| Crystal | Functional | Remark | Conduction band discontinuity ΔEc (positive if higher in the second layer) [eV] |
|---|---|---|---|
| PbSnO3/PbHf0.5Ge0.5O3 on LaScO3(001) | an ML model of a dielectric-dependent hybrid with spin–orbit coupling | this method failed a lab check | 0.43 |